Values estimated by a neural network for materials that may not exist.

- NaUO₂(BO₃) [Pbcm, no. 57]: ML-r2SCAN predicted energy gap 2.3 eV
- CoTiSeO₆ [P4₂nm, no. 102]: ML-r²SCAN+U predicted energy gap 1.4 eV
- Ra2AgScO4 [R3]: ML-r2SCAN predicted energy gap 2.7 eV
- Nb2SeS2 [P-3m1]: ML-r²SCAN+rVV10 predicted energy gap 0.0 eV
- InBiRu₂O₈ [P2₁, no. 4]: ML-r2SCAN predicted energy gap 0.3 eV
- ordered In₀.₁₂₅Al₀.₈₇₅Sb [Pmn2₁, no. 31]: ML-r²SCAN+rVV10 predicted energy gap 1.2 eV
- Ca₂Zr₂Ga₁₁Ni₇ [P3m1, no. 156]: ML-r2SCAN predicted energy gap 0.0 eV
- Li₃O [Fd-3m, no. 227]: ML-r2SCAN predicted energy gap 0.0 eV